Surrogate-model predictions

With ML-predicted r2SCAN+rVV10, we obtain for R-3c Ni3C(01-12) on Pm-3m Ti3InN(111) an ideal work of separation (W$_{sep}$) of 4.48 J/m2.

With ML-predicted r2SCAN+rVV10, we obtain for Pm$\bar{3}$m Ni$_{3}$Si(111) grown on P6$_{3}$/mmc V$_{2}$GaC(0001) an ideal work of separation (W$_{sep}$) of 5.46 J/m2.

With ML-predicted r2SCAN+rVV10, we obtain for P2$_{1}$3 CoSi(111) grown on Cmcm Y$_{3}$Ge$_{4}$(001) an ideal work of separation (W$_{sep}$) of 2.87 J/m2.

Calculations on Fd$\bar{3}$m YPt$_{2}$(111) grown on Fm$\bar{3}$m Ca(100) with ML-predicted r2SCAN+rVV10 yield an ideal work of separation (W$_{sep}$) of 2.5 J/m2.